A machine-learned model estimated all of the following values to approximate the stated functional; they are not calculations or measurements. Some random noise has been added.

With estimated r2SCAN, the interfacial work of separation for Co2Si-type dinickel silicide (100) covered first with nitrogen at an areal density of 3.9 nm^-2 and then with potassium(110) (remark: not checked against measurements) is 1.5 J/m2.
If you need the solute segregation energy (energy with the dopant at its preferred interface site less that with it in the semiconductor) for an interface between Ir$_{2}$Si and SiGe(110) containing a single nitrogen interstitial (remark: an idealized interface), estimated r2SCAN gives about -1.68 eV.
Result for interstitial titanium added to a vacancy whose nearest neighbours include three Ga in Si, estimated HSE06 level, interstitial trapping energy (energy before capture minus energy after, neutral charge states throughout): 1.5 eV.
Estimated r2SCAN | vanadium at an interstitial site at the plane of contact between tungsten (bcc) and silicon(001) (remark: an idealized interface) | dopant segregation energy | -2.3 eV
Next is tungsten(110) on rock salt-type magnesium oxide (001) with an amount of silicon equivalent to 3/4 ML where the two meet (remark: not checked against measurements), where estimated r2SCAN puts the work of separation after relaxation at 0.35 J/m2.
We consider the As_Ge substitutional defect at the plane of contact between Zr$_{5}$Ge$_{3}$ and germanium(110) (remark: an idealized interface), for which the estimated r2SCAN segregation energy (minimum dopant energy over interface sites minus its energy within the semiconductor) is about -1.5 eV.
At the estimated r2SCAN level, the impurity-modified work of separation for the titanium aluminide (101)/Al-terminated 211 MAX-type Ti$_{2}$AlN(0001) interface with carbon at 1/4 monolayer coverage (remark: not checked against measurements) is 2.5 J/m2.
The estimated r2SCAN functional places the best-site segregation energy (interface minus semiconductor interior) for interstitial ruthenium at the junction of a-Al$_{2}$Ti$_{2}$O$_{7}$ and silicon(001) (remark: an idealized interface; a learned potential made the glass) at about 0.0 eV.
If estimated r2SCAN is used for a single manganese interstitial at the silicon(001) face beneath a layer of Ta$_{2}$Ni (relaxed from COD 1524530) (remark: an idealized interface), the resulting segregation energy is -3.39 eV.
